Estimates for ideal, clean interfaces

cubic ScSb(100) grown on tetragonal TaAs(001)
functional: ML-estimated r2SCAN+rVV10
ideal work of separation (W_sep): 2.61 J/m²

I-42d CuBS2(101) on Ibam Ba2ZnSb2(010)
functional: ML-estimated r2SCAN+rVV10
ideal work of separation (W_sep): 1.11 J/m²

cubic YSe(100) grown on orthorhombic TiGe2(111)
functional: ML-estimated r2SCAN+rVV10
ideal work of separation (W_sep): 1.39 J/m²

cubic Nb3Al2C(110) grown on monoclinic HfS3(001)
functional: ML-estimated r2SCAN+rVV10
remark: this method failed a lab check: work of separation
ideal work of separation (W_sep): 2 J/m²

orthorhombic CoGe2(201) grown on L12 VIr3(110)
functional: ML-estimated r2SCAN+rVV10
ideal work of separation (W_sep): 4.26 J/m²

trigonal HfTe2(0001) grown on fluorite-type NiSi2(111)
functional: ML-estimated r2SCAN+rVV10
ideal work of separation (W_sep): 0.54 J/m²

Pmmn Cu3Al(021) on P4/mmm TaRu(110)
functional: ML-estimated r2SCAN+rVV10
ideal work of separation (W_sep): 3.98 J/m²

trigonal MgI2(01-11) grown on cubic SrCl2(111)
functional: ML-estimated r2SCAN+rVV10
ideal work of separation (W_sep): 0.24 J/m²